- Ag2GeMgO4 [I-4], V_Mg defect: ML-HSE06 (remark: further charges may be stable) (0/−) thermodynamic transition level above the valence band edge 0.70 eV
- Zr5Ge3 deposited on BAs (001): ML-r2SCAN with HSE06 band edges (remark: this method failed a lab check) barrier height ΦBn 1.12 eV
- C8Nb6Sc3(11-22) slab [P-31m]: ML-r²SCAN meta-GGA (r2SCAN) adsorption energy for *C 1.30 eV
- crystalline MoScC2/amorphous ZrO2 gate stack: ML-r²SCAN (remark: a learned potential made the glass; this method failed a lab check) metal gate effective work function 4.02 eV
- TiSe2 (0001) on top of Pd3Sn (111): ML-r2SCAN+rVV10 (remark: this method failed a lab check) ideal work of separation (W_sep) 1.11 J/m²
- NbGe2 deposited on AlN (10-10): ML-r2SCAN with HSE06 band edges (remark: this method failed a lab check) barrier height ΦBn 2.38 eV
- WIr on CdZnTe2(110): ML-r2SCAN with HSE06 band edges (remark: this method failed a lab check) barrier height ΦBn 0.44 eV
- La3Pd12Sn [P4/mmm], pair of La_Sn and Sn_La antisite defects, charge: 0: ML-r²SCAN energy required to interchange two atoms on nearby lattice sites 0.18 eV
- AuLa3Mo3O15 [Pba2], V_O defect: ML-HSE06 (remark: further charges may be stable) (+/0) thermodynamic transition level above the valence band edge 2.46 eV
- TiSe deposited on ZnO (0001): ML-r2SCAN with HSE06 band edges (remark: this method failed a lab check) barrier height ΦBn -0.74 eV
- CuMnAs2 [P-4m2]: ML-HSE06 predicted band-gap energy 0.00 eV
- amorphous B0.52Mg0.23Zr0.16Si0.09O1.51: ML-r²SCAN (remark: a learned potential made the glass) static relative permittivity εr 7.8
- GaHgInS4(310) slab [I-4]: an ML model of the study of adsorption in HSE06+D4 (starting from r2SCAN+rVV10's structures) HSE06-D4 Ead of H 0.18 eV
- Na2NpTe4Y [P2/m], temperature: 300: ML-r²SCAN isotope-pure κph at T = 300 K, averaged over directions (BTE, r2SCAN) 2.05 W m⁻¹ K⁻¹
- Cd4MgS5(01-11) slab [P3]: ML-r2SCAN+rVV10 E_surf 0.64 J/m²
- Tb2FeV2 [C2/m], (010) surface: ML-RPBE RPBE ΔE_ads(*C) 0.93 eV